The following values are all machine-learning estimates of the named functional's results, rather than calculations or measurements. Some random noise has been added.

For a complex of interstitial Ni and one Nb atom in an interstitial position at nearest-neighbour separation in bulk 2H-WS2, ML-predicted HSE06 gives the pair binding energy (neutral charge states, negative if unbound) as 0.8 eV.
Entry for the nearest-neighbour configuration of the Au-on-Al substitution and a single Cl atom replacing As in zinc-blende AlAs: ML-predicted HSE06 pair binding strength (energy by which the neutral pair lies below its separate neutral constituents) = 2.78 eV.
This section concerns F on the O sublattice immediately neighbouring the O vacancy in orthorhombic Si2N2O, whose defect-pair binding energy (all species neutral, positive for attraction) in ML-predicted HSE06 is 0.7 eV.
For the first-neighbour pair formed by substitutional Br on the Te site and interstitial Fe in CdTe (remark: all defects neutral), the pairwise binding energy expected from ML-predicted HSE06 is 0.3 eV.
ML-predicted HSE06 predicts the pair stabilization energy (energy saved by combining two neutral defects into a neutral complex) for one Al atom in an interstitial position paired with Ga at a site normally held by Si at nearest-neighbour distance in Si2N2O (Cmc21) to be about 5.95 eV.
ML-predicted HSE06 | one Be atom in place of a host W atom and a single Ca atom replacing W side by side in monolayer WSe2 | binding energy (energy released when two neutral defects form a neutral pair) | 1.5 eV
